## Ga$_2$Ag$_2$Er$_3$ (space group Immm)
ML-r²SCAN results
G: 38.5 GPa